Machine-learning estimates, not calculations

Ga2O3(0001) (R-3c) with a CaF2(111) (Fm-3m) overlayer; ML-r2SCAN+rVV10; work of separation W_sep 0.67 J m⁻²